So the ML-estimated Poisson's ratio of AsC4Hf4N is 0.21.